NbReSi (P-62m) was studied in ML-r²SCAN, where its elastic stiffness constant C12 equals 180 GPa.